C17H15CuNO4 (P-1), (02-1) surface, from the bulk band edges | ML-HSE06 hybrid DFT | IP: 6.27 eV
Zr$_2$GeAsP$_2$ClF$_2$ (P2$_1$/c, No. 14), (001) surface, from the bulk band edges | ML-r2SCAN meta-GGA | IP: 5.56 eV